Neither calculated nor measured, every value below is a machine-learned model's estimate of what the named method would find. Some random noise has been added.

ML-predicted HSE06 predicts the trapping energy (energy released when the neutral cluster binds one more neutral interstitial) for the Ag interstitial bound to a complex of one vacancy and three Te on adjoining lattice sites in germanium to be 1.7 eV.
ML-predicted HSE06 puts the complex binding energy (sum of the two neutral formation energies minus that of the neutral pair) for a single O vacancy next to Se occupying one O site in SnO2 (P42/mnm) at 0.87 eV.
With the ML-predicted HSE06 functional, the pairing energy (isolated neutral defects minus neutral pair, positive if bound) for a single Mn atom replacing Ti in the first coordination shell of a single Cl atom replacing O in rutile TiO2 works out to 3.7 eV.
For Bi on a host lattice site at the Si(110) face beneath a layer of YPt2 (relaxed from COD 2310882) (remark: an idealized interface), the segregation energy per atom (most stable interface position minus a position inside the semiconductor) at the ML-predicted r2SCAN level of theory is -1.4 eV.
Using ML-predicted HSE06, we find that the pair dissociation energy (energy needed to split the neutral pair into isolated neutral defects) for substitutional B next to Cl on the Si sublattice in Si (Fd-3m) is 1.3 eV.
At the ML-predicted r2SCAN level, the relaxed separation energy per unit area for a layer of Na(110) on a substrate of TaB(111) (CrB structure) with 3.3 atoms of O per square nanometre sandwiched between them (remark: not checked against measurements) is about 1.6 J/m².
The binding energy (cost of moving the two defects far apart, all species neutral) for Co at a site normally held by Si and Mg substituting for Ge on neighbouring sites in SiGe, according to ML-predicted HSE06, is 1.39 eV.
Applied to a single Ti interstitial next to Bi on the Ge sublattice in Ge (Fd-3m), ML-predicted HSE06 gives the neutral complex binding energy as 0.3 eV.
The table lists the ML-predicted r2SCAN+rVV10 relaxed separation work for Au(001) bonded to scheelite-type CaWO4(001) with C impurities at 7.3e14 cm⁻² in between (remark: this method failed a lab check: a work of adhesion's change between two substrates) as 0.3 J/m².
In the case of substitutional Zn at the junction of W and Ge(001) (remark: an idealized interface), the segregation energy (best interface site versus semiconductor bulk, negative values favour pile-up) from ML-predicted r2SCAN is about -1.08 eV.
Property: relaxed adhesion energy (work per area to split the interface, minimized over which surface keeps the impurity); system: a film of Ir(111) on BaO-ended BaSnO3(001) (cubic perovskite structure) with 3.9 atoms/nm² of O at the interface (remark: not checked against measurements); ML-predicted r2SCAN value: 0.4 J/m².
What does ML-predicted HSE06 give for the binding energy (separated minus paired, all defects neutral) of the Zn_Si substitutional defect paired with a single Ru interstitial at nearest-neighbour distance in SiGe? 2.1 eV.
For an interstitial Ru atom directly beside the Re-on-In substitution in bixbyite In2O3, we find the ML-predicted HSE06 defect-pair binding energy (all species neutral, positive for attraction) to be 0.8 eV.
We report the ML-predicted HSE06 neutral-pair binding energy for La occupying one Si site and one Sc atom in an interstitial position on neighbouring sites in SiGe as 2.7 eV.
Entry for substitutional Ga at the interface of Nb3Ga2 on Si(110) (remark: an idealized interface): ML-predicted r2SCAN best-site segregation energy (interface minus semiconductor interior) = about -0.9 eV.
In the case of SiGe containing Fe substituting for Si and the P-on-Si substitution as nearest neighbours, the binding energy (cost of moving the two defects far apart, all species neutral) from ML-predicted HSE06 is 1.5 eV.
